Predictions of a model fitted to DFT for possibly hypothetical materials (not first-principles results)

ML-r²SCAN+rVV10 run on Ni24H20O2Ti8S16(011) surface (P-1) finished: surface energy = 0.79 J/m2
ML-r2SCAN meta-GGA run on InTeIr2(10-12) surface (P63/mmc) finished: surface energy = 0.88 J/m2
ML-r2SCAN meta-GGA run on Ti3Ag3Mg(01-18) surface (R3m) finished: surface energy = 1.42 J/m2
ML-r2SCAN meta-GGA run on CaFe2Ga3 (Cmcm), (112) surface finished: surface energy = 1.23 J/m2
ML-r2SCAN meta-GGA run on Sn3Cu8Pd(201) surface (Cmcm) finished: surface energy = 1.12 J/m2
ML-r2SCAN meta-GGA run on SnGa3Ag4Sc8(110) surface (Pm-3m) finished: surface energy = 1.30 J/m2
ML-r2SCAN meta-GGA run on Ag6GeO8S(110) surface (I41/amd) finished: surface energy = 0.59 J/m2
ML-r²SCAN+rVV10 run on ZrBeTe(010) surface (Cmcm) finished: surface energy = 0.18 J/m2
ML-r2SCAN meta-GGA run on Y3NbRu4 (P4/mmm), (211) surface finished: surface energy = 1.94 J/m2
ML-r2SCAN meta-GGA run on IrCa2O4(111) surface (C2/c) finished: surface energy = 1.13 J/m2
ML-DFT (PBEsol) run on Rh2Cu10Al5Mn4(0001) surface (P63/mmc) finished: surface energy = 1.79 J/m2
ML-r²SCAN+rVV10 run on In2GeTe(01-12) surface (R-3m) finished: surface energy = 0.54 J/m2
ML-r2SCAN meta-GGA run on Al4MnN5(121) surface (I-4) finished: surface energy = 2.13 J/m2
ML-r2SCAN meta-GGA run on Am3La13Si6O14(010) surface (Ima2) finished: surface energy = 0.84 J/m2
ML-r2SCAN meta-GGA run on CuAgSe2(001) surface (P21/c) finished: surface energy = 0.32 J/m2
ML-r²SCAN+rVV10 run on ScZn2O2N(10-10) surface (P63mc) finished: surface energy = 1.51 J/m2
ML-r²SCAN+rVV10 run on InPb4Te5(20-1) surface (C2/m) finished: surface energy = 0.35 J/m2
ML-r2SCAN meta-GGA run on DyScB4 (Cmmm), (221) surface finished: surface energy = 2.12 J/m2
ML-r2SCAN meta-GGA run on Ca18Si2Sn2GeC4 (Immm), (013) surface finished: surface energy = 0.80 J/m2
ML-r2SCAN meta-GGA run on Zn4RuZr(100) surface (Cmcm) finished: surface energy = 1.48 J/m2
ML-r2SCAN meta-GGA run on Zr3Sc8Na3S16(20-21) surface (P63/mmc) finished: surface energy = 0.83 J/m2
ML-r²SCAN+rVV10 run on Sb2S3(11-21) surface (P63cm) finished: surface energy = 0.27 J/m2
ML-r2SCAN meta-GGA run on Ni3Hg2 (P4/m), (201) surface finished: surface energy = 0.93 J/m2
ML-r2SCAN meta-GGA run on Y6Zr3SiSe6 (P4mm), (111) surface finished: surface energy = 0.89 J/m2